formula; space group; theory; H adsorption energy (HSE06) [eV]
orthorhombic K3Nd5Pb (101) surface; Imma; an ML model of the study of adsorption in HSE06 (starting from r2SCAN's structures); -0.9